Throughout this document, values are a machine-learned model's estimates of what the named functional would produce, not calculations or measurements. Some random noise has been added.

As for calcium on a lattice site next to sodium on a lattice site (Ca_Ge–Na_Ge) in diamond-cubic germanium (Fd3̄m, No. 227), the binding energy (positive if they attract) (between neutral defects) with surrogate HSE06 hybrid DFT comes out at about 2.86 eV.
As for a single N interstitial held at a vacancy whose nearest neighbours include two P in diamond-cubic Ge (remark: all defects neutral), the interstitial-to-cluster binding energy with surrogate HSE06 hybrid DFT comes out at 2.57 eV.
Note that the surrogate HSE06 hybrid DFT binding energy of the complex (positive if bound) for neutral defects for Bi on Ge's site next to Ru on Ge's site in zinc-blende SiGe (F-43m, an ordered alloy) is about 1.4 eV.
In the case of Ba on a lattice site next to N on a lattice site in silicon, the association energy (> 0 is attractive) for neutral pair from neutral constituents from surrogate HSE06 hybrid DFT is 3.08 eV.
The surrogate HSE06 hybrid DFT result for the neutral-interstitial binding energy of Ni at an interstitial site bound to a monovacancy with three B substituted in its first shell in Si is 2.55 eV.
According to surrogate HSE06 hybrid DFT, the binding energy of the complex (neutral defects, positive = bound) for Au incorporated on the Si sublattice paired with Zr incorporated on the Ge sublattice in zinc-blende SiGe (alloy in an ordered configuration) equals 1.12 eV.
Density functional theory with surrogate HSE06 hybrid DFT puts the association energy (neutral defects, positive means attraction) for a defect pair of substitutional In and substitutional Zn in diamond cubic silicon (Fd-3m, No. 227) at 1.1 eV.
For a complex of a Hf atom occupying a Ge lattice site and a Fe interstitial in zinc-blende SiGe (chemically ordered alloy), we find the surrogate HSE06 hybrid DFT binding energy (positive if they attract) (between neutral defects) to be 1.7 eV.
For Sc on Ge's site next to interstitial Nb in zinc-blende SiGe (F-43m, an ordered alloy), the surrogate HSE06 hybrid DFT E_bind for neutral pair from neutral constituents (energy released on pairing) is 2.25 eV.
Here the binding energy (neutral pair from neutral constituents, > 0 is attractive) for a substitutional Ge atom paired with a substitutional Be atom in silicon-I is given by surrogate HSE06 hybrid DFT as 0.3 eV.
For a sodium interstitial neighboring a niobium interstitial (Na_{i}–Nb_{i}) in diamond cubic silicon (Fd-3m), we find the surrogate HSE06 hybrid DFT association energy (energy released on pairing) for neutral pair from neutral constituents to be 1.1 eV.
For the binding energy (positive if they attract) (between neutral defects) for the Vac_Ge-Nb_Si complex in zinc-blende Si0.5Ge0.5 (F-43m, #216, an ordered alloy), the surrogate HSE06 hybrid DFT value is 2.81 eV.
Entry for a Cr atom occupying a Ge lattice site next to B at an interstitial site (Cr(Ge)–Bᵢ) in zinc blende Si₀.₅Ge₀.₅ (F4̄3m, No. 216, compositionally ordered alloy): surrogate HSE06 hybrid DFT binding energy of the complex (neutral defects, > 0 is attractive) = about 3.1 eV.
Note on the Co<sub>i</sub>-Ag<sub>i</sub> associate in zinc blende Si<sub>0.5</sub>Ge<sub>0.5</sub> (F-43m, atomically ordered alloy): binding energy (positive if bound) for neutral pair from neutral constituents with surrogate HSE06 hybrid DFT is 1.09 eV.
We report the surrogate HSE06 hybrid DFT binding energy E_b (isolated defects minus complex) for neutral pair from neutral constituents for the Cd_Si–Co_i pair in Si as 1.8 eV.
